Surrogate-model predictions

At the surrogate r²SCAN+rVV10 level, rhombohedral TlBiTe$_{2}$(0001) with a hexagonal Si$_{3}$N$_{4}$(10-10) overlayer shows a work of interfacial separation of 0.62 J/m2.
At the surrogate r²SCAN+rVV10 level, rhombohedral Ba$_{2}$NF(10-14) with a tetragonal Co$_{2}$B(101) overlayer (remark: this method failed a lab check: work of separation) shows a work of interfacial separation of 1.78 J/m2.
According to surrogate r²SCAN+rVV10, orthorhombic NiSb$_{2}$(101) with an orthorhombic YSi(010) overlayer has a work of interfacial separation of 1.91 J/m2.
At the surrogate r²SCAN+rVV10 level, Os(0001) deposited on Sn-terminated CaSnO$_{3}$(010) (remark: this method failed a lab check: a work of adhesion's change between two substrates) shows a work of separation (WoS) of 2.17 J/m2.
At the surrogate r²SCAN+rVV10 level, Ti(0001) deposited on corundum-type In$_{2}$O$_{3}$(11−20) (remark: this method failed a lab check: a work of adhesion's change between two substrates) shows a work of separation (WoS) of 5.47 J/m2.
According to surrogate r²SCAN+rVV10, Li(110) on CoSi(001) (FeSi structure) (remark: this method has passed no lab check, and failed one on pairs that react) has a work of separation (WoS) of 2.26 J/m2.
At the surrogate r²SCAN+rVV10 level, tetragonal NbBO$_{4}$(100) with a trigonal IrGe$_{4}$(0001) overlayer (remark: this method failed a lab check: work of separation) shows a work of interfacial separation of 1.02 J/m2.
According to surrogate r²SCAN+rVV10, Al3Sc(111) on LaScO3(100) (orthorhombic perovskite structure) (remark: this method failed a lab check: a work of adhesion's change between two substrates) has a work of separation (WoS) of 1.32 J/m2.
According to surrogate r²SCAN+rVV10, cubic Na$_{2}$Se(111) with an orthorhombic PdGe(101) overlayer (remark: this method failed a lab check: work of separation) has a work of interfacial separation of 0.52 J/m2.
At the surrogate r²SCAN+rVV10 level, orthorhombic BaPbO$_{3}$(001) with a monoclinic HfO$_{2}$(10-1) overlayer shows a work of interfacial separation of 2.07 J/m2.
According to surrogate r²SCAN+rVV10, CoAl(110) deposited on TaN-terminated ε-TaN-type TaN(0001) (remark: this method has passed no lab check, and failed one on pairs that react) has a work of separation (WoS) of 2.65 J/m2.
According to surrogate r²SCAN+rVV10, Pm-3n Mo3Si(100) on Pnma BaBr2(100) (remark: this method failed a lab check: work of separation) has a work of interfacial separation of 0.9 J/m2.
At the surrogate r²SCAN+rVV10 level, SiO$_{2}$(001) (I-42d) with a rhombohedral AgScO$_{2}$(01-12) overlayer shows a work of interfacial separation of 2.31 J/m2.
At the surrogate r²SCAN+rVV10 level, Fm-3m Co2MnSi(111) on P-421m BaTe3(100) (remark: this method failed a lab check: work of separation) shows a work of interfacial separation of 2.31 J/m2.
According to surrogate r²SCAN+rVV10, tetragonal CaHCl(001) with a cubic LaMg$_{3}$(111) overlayer (remark: this method failed a lab check: work of separation) has a work of interfacial separation of 0.27 J/m2.
According to surrogate r²SCAN+rVV10, orthorhombic Sr$_{3}$P$_{4}$(100) with a cubic Ge(100) overlayer has a work of interfacial separation of 1.46 J/m2.
According to surrogate r²SCAN+rVV10, Sb(0001) deposited on Li$_{3}$PO$_{4}$(110) (remark: this method failed a lab check: a work of adhesion's change between two substrates) has a work of separation (WoS) of 0.24 J/m2.
At the surrogate r²SCAN+rVV10 level, monoclinic AlNbO$_{4}$(20-1) with a cubic TbMg(100) overlayer (remark: this method failed a lab check: work of separation) shows a work of interfacial separation of 2.46 J/m2.
At the surrogate r²SCAN+rVV10 level, rhombohedral RbTbSe$_{2}$(10-14) with a rhombohedral TlSbTe$_{2}$(01-12) overlayer shows a work of interfacial separation of 0.4 J/m2.
At the surrogate r²SCAN+rVV10 level, P6322 Ni3N(10-11) on P-62m SrAs(10-10) (remark: this method failed a lab check: work of separation) shows a work of interfacial separation of 2.45 J/m2.
According to surrogate r²SCAN+rVV10, tetragonal MgSb$_{2}$O$_{6}$(001) with a hexagonal ZrB$_{2}$(10-11) overlayer (remark: this method failed a lab check: work of separation) has a work of interfacial separation of 4.51 J/m2.
At the surrogate r²SCAN+rVV10 level, tetragonal Ag$_{2}$ZnSnS$_{4}$(001) with a trigonal Ag$_{2}$F(01-11) overlayer (remark: this method failed a lab check: work of separation) shows a work of interfacial separation of 0.75 J/m2.
According to surrogate r²SCAN+rVV10, P4/mmm CoPt(100) on Pnma GeSe(001) (remark: this method failed a lab check: work of separation) has a work of interfacial separation of 2.51 J/m2.
At the surrogate r²SCAN+rVV10 level, cubic NdCd(100) with an orthorhombic CoB(210) overlayer shows a work of interfacial separation of 3.67 J/m2.
According to surrogate r²SCAN+rVV10, Cmcm AgCuS(001) on Fd-3m Si(111) has a work of interfacial separation of 2.32 J/m2.
At the surrogate r²SCAN+rVV10 level, orthorhombic Sr$_{3}$P$_{4}$(110) with a cubic Ge(100) overlayer shows a work of interfacial separation of 1.18 J/m2.
According to surrogate r²SCAN+rVV10, cubic Li$_{2}$Te(111) with a tetragonal Co$_{2}$B(101) overlayer (remark: this method failed a lab check: work of separation) has a work of interfacial separation of 1.18 J/m2.
According to surrogate r²SCAN+rVV10, orthorhombic IrGe(101) with a hexagonal Ho(10-10) overlayer has a work of interfacial separation of 3.87 J/m2.
At the surrogate r²SCAN+rVV10 level, orthorhombic TaNi$_{3}$(010) with a tetragonal Zr$_{2}$Si(101) overlayer shows a work of interfacial separation of 4.5 J/m2.
At the surrogate r²SCAN+rVV10 level, cubic MnSe(100) with a cubic Al(110) overlayer (remark: this method failed a lab check: work of separation) shows a work of interfacial separation of 0.89 J/m2.
According to surrogate r²SCAN+rVV10, cubic ScPdSb(100) with a cubic InSb(100) overlayer has a work of interfacial separation of 1.75 J/m2.
At the surrogate r²SCAN+rVV10 level, tetragonal Tb$_{2}$O$_{2}$Te(101) with an orthorhombic GeSe(100) overlayer shows a work of interfacial separation of 0.66 J/m2.